Approximate values: calculated results with some random noise added.

Our approximate DFT-HSE06 estimate of the E_bind for Fermi energy at the conduction band edge (positive = bound) for a Mo substitutional on W adjacent to a P substitutional on Se (Mo(W)–P(Se)) in 2H-WSe2 is -0.25 eV.
Note that the approximate DFT-HSE06 E_bind for Fermi energy at the conduction band edge (positive = bound) for Cd on Ga's site next to Mg on Ga's site in zinc-blende GaP (F-43m) is about -0.11 eV.
Here the E_bind for Fermi energy at the valence band edge (positive = bound) for a P substitutional on Te adjacent to a P substitutional on Te (P(Te)–P(Te)) in zinc blende CdTe (F-43m, #216) (remark: the host may rearrange around P_Te(+1)) is given by approximate DFT-HSE06 as about 1.2 eV.
Approximate DFT-r2SCAN predicts the E_bind for V(Si)^0 + H(i)^+1 ⇌ (V(Si)-H(i))^+1 (positive = bound) for a Si vacancy adjacent to H in an interstitial position (V(Si)–H(i)) in zircon (ZrSiO4) (remark: the host may rearrange around v_Si–H_i(+1); v_Si(0) can rearrange into a lower defect; the host may rearrange around v_Si(0); v_Si can rearrange into a lower defect) to be 2.1 eV.
For a Hf substitutional on Al adjacent to H in an interstitial position (Hf(Al)–H(i)) in wurtzite AlN (P6_3mc, #186), approximate DFT-HSE06 gives the E_bind for Hf(Al)^0 + H(i)^-1 ⇌ (Hf(Al)-H(i))^-1 (positive = bound) as 0.7 eV.
As for a S substitutional on O adjacent to H in an interstitial position (S(O)–H(i)) in monoclinic HfO2 (P2_1/c, #14) (remark: a level of S_O–H_i may be missing), the E_bind for S(O)^+2 + H(i)^+1 ⇌ (S(O)-H(i))^+3 (positive = bound) with approximate DFT-HSE06 comes out at -0.29 eV.
The approximate DFT-HSE06 functional places the E_bind for S(O)^+2 + V(O)^+2 ⇌ (S(O)-V(O))^+4 (positive = bound) for S on O's site next to a vacancy of O in monoclinic HfO2 (P21/c) (remark: a level of S_O–v_O may be missing) at 0.24 eV.
The table lists the approximate DFT-HSE06 E_bind for V(O)^-2 + H(i)^-1 ⇌ (V(O)-H(i))^-3 (positive = bound) for an O vacancy adjacent to H in an interstitial position (V(O)–H(i)) in hexagonal La2O3 (P-3m1, #164) as about 0.34 eV.
Next is a N substitutional on P adjacent to a P-on-In antisite (N(P)–P(In)) in zinc blende InP (F-43m, #216), where approximate DFT-r2SCAN puts the E_bind for N(P)^0 + P(In)^+2 ⇌ (N(P)-P(In))^+2 (positive = bound) at about -0.25 eV.
This section concerns a Zr substitutional on Al adjacent to the N self-interstitial (Zr(Al)–N(i)) in wurtzite AlN, whose E_bind for Zr(Al)^+1 + N(i)^0 ⇌ (Zr(Al)-N(i))^+1 (positive = bound) in approximate PBE0 is 0.76 eV.
For reference, the approximate DFT-HSE06 E_bind for Mg(Al)^-1 + V(O)^+2 ⇌ (Mg(Al)-V(O))^+1 (positive = bound) for Mg on Al's site next to a vacancy of O in alpha-Al2O3 (R-3c) is 1.2 eV.
The E_bind for Fermi level at the host's own trapped hole's level (positive = bound) that approximate DFT-HSE06 assigns to Al on Sc's site next to interstitial H in cubic Sc2O3 (Ia-3) is -0.18 eV.
[approximate DFT-HSE06] The E_bind for Fermi energy at mid-gap (positive = bound) for a La substitutional on Al adjacent to a Si substitutional on Al (La(Al)–Si(Al)) in α-Al2O3 (R-3c, #167) is about 0.27 eV.
Using approximate DFT-HSE06, we find that the E_bind for Fermi energy at the valence band edge (positive = bound) for a Na substitutional on Zn adjacent to a S vacancy (Na(Zn)–V(S)) in zinc blende ZnS (F-43m, #216) is about 1.35 eV.
The E_bind for Ca(Hf)^0 + F(O)^+1 ⇌ (Ca(Hf)-F(O))^+1 (positive = bound) that approximate PBE0 assigns to a Ca substitutional on Hf adjacent to a F substitutional on O (Ca(Hf)–F(O)) in baddeleyite-type HfO2 (remark: the host may rearrange around Ca_Hf–F_O(+1); the host may rearrange around Ca_Hf(0)) is about 0.7 eV.
Note that the approximate DFT-HSE06 E_bind for C(Si)^0 + V(Si)^0 ⇌ (C(Si)-V(Si))^0 (positive = bound) for a C substitutional on Si adjacent to a Si vacancy (C(Si)–V(Si)) in low quartz (SiO2) (remark: C_Si–v_Si(0) may not be converged; C_Si–v_Si can rearrange into a lower defect) is about 1.03 eV.
Estimated E_bind for Fermi energy at mid-gap (positive = bound) for a Ge substitutional on Al adjacent to the O self-interstitial (Ge(Al)–O(i)) in alpha-Al2O3 (approximate DFT-HSE06): about 0.54 eV.
